Q: What does ML-HSE06 with spin-orbit coupling where it matters, over all directions give for Ca3Pr4In2Te12 (space group P21)?
A: The electron effective mass is 0.5 m_e.

Task: estimate the ML model of a dielectric-dependent hybrid with spin–orbit coupling result for PbZr0.75Ti0.25O3/SrZr0.75Ti0.25O3 on Sr0.5Pb0.5Zr0.25Ti0.75O3(001) (remark: this method failed a lab check).
Answer: electron barrier from the first layer into the second layer 0.4 eV

Task: estimate the ML-r2SCAN with hybrid band edges result for amorphous HfTiO₄ on top of GaN (remark: a learned potential made the glass; this method failed a lab check).
Answer: electron barrier from the semiconductor into the insulator 1.0 eV

Task: estimate the ML-r2SCAN+rVV10 result for C₇H₈N₂O₄Se (space group Cc, monoclinic).
Answer: compression modulus 17 GPa

Q: What does an ML model of a dielectric-dependent hybrid with spin–orbit coupling give for the β-AlIn₀.₂₅Ga₀.₇₅O₃/β-AlGaO₃ heterojunction grown on β-Al₁.₂₅Ga₀.₇₅O₃(001) (remark: this method failed a lab check)?
A: The hole barrier from the first layer into the second layer is 0.0 eV.

Task: estimate the ML-r2SCAN with HSE06 band edges result for the point defect P_Si in LiSi₂N₃ (space group Cmc2₁, orthorhombic) (under the most favorable growth conditions for the defect) (remark: further charges may be stable).
Answer: formation energy for E_F in the middle of the band gap 0.9 eV

Task: estimate the ML-r2SCAN+rVV10 result for the (10-11) surface of Si2GaTe4 (space group R-3m).
Answer: WF 4.8 eV

Task: estimate the ML-HSE06 with spin–orbit coupling result for In0.5625Al0.4375As/In0.6875Al0.3125P on In0.3125Al0.6875As0.875Sb0.125(001) (remark: this method failed a lab check).
Answer: hole barrier from the first layer into the second layer 0.3 eV

Task: estimate the ML-r2SCAN+D3 result for gallium-arsenic-selenium glass (38 at.% Ga, 19 at.% As and 43 at.% Se) (remark: a learned potential made the glass).
Answer: energy of formation -0.5 eV per atom

Q: What does ML-r2SCAN+rVV10 with HSE06 band edges give for cubic LaRh₂(111) deposited on orthorhombic InS(100) (remark: this method failed a lab check)?
A: The Φ_Bn is 0.2 eV.

Task: estimate the ML-r2SCAN result for the NbCr₂/AlSb(001) metal-semiconductor junction.
Answer: interfacial energy γ 0.9 J m-2

Task: estimate the ML-r2SCAN result for the (121) surface of LaB2C (space group Pbam).
Answer: WF 2.6 eV

Task: estimate the ML-r2SCAN+rVV10 result for the cubic BaO(100)/hexagonal BN(0001) interface (remark: this method failed a lab check).
Answer: interface separation energy 0.3 J m-2

Q: What does an ML model of a dielectric-dependent hybrid with spin–orbit coupling give for the CaSnO₃/PbZrO₃ heterojunction grown on GdScO₃(001) (remark: this method failed a lab check)?
A: The electron barrier from the first layer into the second layer is 0.0 eV.

Q: What does ML-r2SCAN+U give for the neutral point defect V_O in GeW₉O₃₀ (space group P1̄, triclinic) (O-rich conditions)?
A: The formation energy is 1.3 eV.

Task: estimate the ML-r2SCAN result for Ac2CuAlS5 (space group Cmc21).
Answer: total (electronic + ionic) dielectric constant 17

Q: What does ML-r2SCAN+rVV10 with HSE06 band edges give for a rhombohedral Fe₂O₃(011̄2)/rhombohedral Ga₂O₃(101̄1) stack, lattice match 4?
A: The hole barrier from the film into the substrate is 1.3 eV.

Q: What does ML-r2SCAN give for the crystalline Zn₃Ir/amorphous ZrO₂ interface (remark: a learned potential made the glass)?
A: The unrelaxed work of adhesion is 1.4 J m-2.

Q: What does ML-r2SCAN give for Sc₃Cr₅O₁₂ (space group I4̄3m, cubic)?
A: The total (electronic + ionic) dielectric constant is 18.

Task: estimate the ML-r2SCAN result for the (13-41) surface of AgAsO3 (space group R-3).
Answer: IP 6.4 eV

Q: What does ML-r2SCAN give for the (110) surface of LiCu3TiTe4 (space group P-43m) (from the bulk band edges)?
A: The IP is 4.5 eV.

Q: What does ML-r2SCAN give for YSc₂Si₄ (space group P4̄m2, tetragonal)?
A: The plasma frequency is 3.4 eV.

Task: estimate the ML-r2SCAN result for SrPd₂Pb (space group Pmc2₁, orthorhombic).
Answer: compression modulus 65 GPa

Q: What does ML-r2SCAN+rVV10 with HSE06 band edges give for the point defect N_O in HfO₂ (space group P4/mnc, tetragonal) (under the most favorable growth conditions for the defect) (remark: further charges may be stable)?
A: The formation energy for E_F in the middle of the band gap is 1.0 eV.